Estimated by a model fitted to DFT

Crystal; Space group; Case; Method; Remark; Result
bixbyite Y2O3; -; nearest-neighbor pair of a F atom occupying an O site and substitutional As on the Y sublattice; ML-HSE06; shallow levels aren't counted; ε(+3/+1) − E_V 2.44 eV
β-Si3N4; -; Si-on-N substitution in the first coordination shell of As on the N sublattice; estimated HSE06; shallow levels aren't counted; thermodynamic charge transition level (+2/+1) from the valence band 0.9 eV
HfZrO4; Pc; nearest-neighbor pair of a H atom at an interstitial site and an In atom occupying a Hf site, an ordered alloy; ML-predicted HSE06; shallow levels aren't counted; +1/0 level, VBM-referenced 0.45 eV
wurtzite AlN; -; C in place of one Al atom next to a Be_i interstitial; estimated HSE06; shallow levels aren't counted; (0/-1) level measured from the valence band maximum 4.14 eV
α-quartz SiO2; P3221; As_O substitution next to an O_i interstitial; estimated HSE06; shallow levels aren't counted; transition level for +1/0 relative to the VBM 3.32 eV
HfO2; Pca21; complex of one C atom in place of a host O atom and Ca on the Hf sublattice at nearest-neighbour separation; ML-predicted HSE06; shallow levels aren't counted; (-2/-3) level measured from the valence band maximum 3.75 eV
h-BN; -; Ag on B's site next to interstitial Ni; estimated HSE06; shallow levels aren't counted; (0/-1) level measured from the valence band maximum 2.6 eV
tetragonal SrTiO3; I4/mcm; Be_Sr-La_Ti pair; ML-HSE06; shallow levels aren't counted; 0/-1 level, VBM-referenced 0.84 eV
zinc-blende ZnS; -; Ba_Zn substitutional defect next to the Cu_Zn substitutional defect; surrogate HSE06; shallow levels aren't counted; location of ε(0/-1) above the valence band edge 0.95 eV
β-Ga2O3; -; Al on Ga's site next to interstitial N; ML-HSE06; shallow levels aren't counted; position of the +2/+1 level above the VBM 1.37 eV
bixbyite In2O3; -; nearest-neighbour pair of one Nb atom in place of a host In atom and the In monovacancy; ML-predicted HSE06; shallow levels aren't counted; +2/-1 thermodynamic level (from VBM) 1.45 eV
wurtzite GaN; P63mc; Ti_Ga substitutional defect immediately neighbouring Fe occupying one Ga site; surrogate HSE06; shallow levels aren't counted; +1/0 charge-state transition energy above the VBM 2.11 eV
4H-SiC; -; extra Fe atom between lattice sites directly beside the V_C defect; ML-estimated HSE06; shallow levels aren't counted; ε(+3/+2) above the valence band maximum 0.2 eV
monoclinic ZrO2; -; Sr_Zr substitutional defect in the first coordination shell of an extra Be atom between lattice sites; ML-HSE06; shallow levels aren't counted; transition level above valence band (+2/0) 0.87 eV
zinc-blende GaP; -; nearest-neighbour pair of K at a site normally held by Ga and Sn at a site normally held by Ga; ML-estimated HSE06; shallow levels aren't counted; transition level above valence band (+1/0) 0.38 eV
diamond cubic Si; Fd-3m; C_i-Mn_i complex; ML-HSE06; shallow levels aren't counted; 0/-1 thermodynamic level (from VBM) 1.04 eV
B1 MgO; -; nearest-neighbour pair of interstitial Cl and a single Li atom replacing Mg; ML-estimated HSE06; shallow levels aren't counted; transition level above valence band (-1/-2) 4.84 eV
alpha-quartz GeO2; -; nearest-neighbor pair of a Be_Ge substitution and arsenic replacing a germanium atom; estimated HSE06; shallow levels aren't counted; E(0/-1) − E_VBM 2.16 eV
hexagonal La2O3; P-3m1; nearest-neighbor pair of an extra, interstitial copper atom and rhenium at a lanthanum site; ML-HSE06; shallow levels aren't counted; thermodynamic +4/+3 level above the valence band 1.68 eV
wurtzite ZnO; -; nearest-neighbor pair of Fe at a Zn site and substitutional C on the Zn sublattice; ML-predicted HSE06; shallow levels aren't counted; thermodynamic charge transition level (+3/+2) from the valence band 0.9 eV
cubic diamond (C); -; Be_C-F_i pair; ML-HSE06; shallow levels aren't counted; ε(-2/-3) above the valence band maximum 4.47 eV
rutile SnO2; P42/mnm; F_O-Lu_Sn pair; ML-predicted HSE06; shallow levels aren't counted; thermodynamic charge transition level (+1/0) from the valence band 0.38 eV
ceria (CeO2); Fm-3m; complex of P at a Ce site and an extra, interstitial N atom; ML-predicted HSE06; shallow levels aren't counted; 0/-2 thermodynamic level (from VBM) 3.1 eV
SiGe, ordered as zinc blende (the real alloy is random); -; As on Si's site next to Bi on Si's site; estimated HSE06; shallow levels aren't counted; ε(+2/0) referenced to the valence band edge 0.75 eV